{"formula": "YAgTe2", "sg": "P-421m", "case": "Sm on Y's site", "xc": "ML-r2SCAN+rVV10 with HSE06 band edges", "remark": "further charges may be stable; 4f levels left out", "charge-state transition level (+1/0) referenced to the VBM [eV]": 0.01}
{"formula": "Na2Pd3S4", "sg": "Immm", "case": "(100) surface, from the bulk band edges", "xc": "ML-hybrid DFT (HSE06)", "ionization potential [eV]": 5.48}
{"formula": "Mg₅Rh₆Tl", "sg": "P4/nmm", "xc": "ML-DFT (r2SCAN)", "shear modulus μ [GPa]": 65}
{"formula": "HfPt–a-HfSiO₄ interface", "xc": "ML-DFT (r2SCAN)", "remark": "a learned potential made the glass", "unrelaxed W_sep [J/m^2]": 2.38}
{"formula": "interface of In₀.₆₂₅Al₀.₃₇₅As with InAs on In₀.₂₅Ga₀.₇₅As(001)", "xc": "ML-HSE06 with spin–orbit coupling", "remark": "this method failed a lab check", "valence band offset of In₀.₆₂₅Al₀.₃₇₅As with respect to InAs [eV]": -0.31}
{"formula": "Ge₄ThTi₈", "sg": "I4/mmm", "xc": "ML-DFT (r2SCAN)", "plasma frequency [eV]": 2.34}
{"formula": "interface between Ni₂B and CdSe (0001̄)", "xc": "ML-DFT (r2SCAN)", "interface energy E_int [J/m^2]": 1.50}
{"formula": "interface between PtSn₂ and Si (100)", "xc": "ML-DFT (r2SCAN)", "interface energy E_int [J/m^2]": 0.64}
{"formula": "α-O₈W₂Zr", "case": "fluorine substitutional on oxygen (F_O)", "xc": "ML-r2SCAN with HSE06 band edges", "remark": "further charges may be stable", "charge-state transition level (+1/0) referenced to the VBM [eV]": 4.01}
{"formula": "KO₃Pa", "sg": "R3̄", "xc": "ML-r2SCANh", "static dielectric constant κ": 11.6}
{"formula": "interface of β-Al₁.₅In₀.₅O₃ with β-Al₁.₂₅In₀.₂₅Ga₀.₅O₃ on β-Al₁.₅Ga₀.₅O₃(2̄01)", "xc": "an ML model of a dielectric-dependent hybrid with spin–orbit coupling", "remark": "this method failed a lab check", "valence band offset of β-Al₁.₅In₀.₅O₃ with respect to β-Al₁.₂₅In₀.₂₅Ga₀.₅O₃ [eV]": 0.10}
{"formula": "Hf₂N₄SrTa", "sg": "Imma", "xc": "ML-DFT (r2SCAN)", "predicted E_g [eV]": 0.00}
{"formula": "Pd2ZnGeSe4", "sg": "I-42m", "case": "Pd and Zn on each other's sites, charge: 0", "xc": "ML-DFT (r2SCAN)", "energy required to interchange two atoms on nearby lattice sites [eV]": 0.69}
{"formula": "interface between AuCu and GaAs (100)", "xc": "ML-r2SCAN with HSE06 band edges", "remark": "this method failed a lab check", "φ_Bn [eV]": 0.75}
{"formula": "B₆Ir₃Mo₃Os₄Si₃", "sg": "P3̄m1", "xc": "ML-DFT (r2SCAN)", "ΔE_f [eV/atom]": -0.33}
{"formula": "AlCuGaNb(310) slab", "sg": "Pmmm", "xc": "ML-DFT (r2SCAN)", "E_vac − E_F [eV]": 4.40}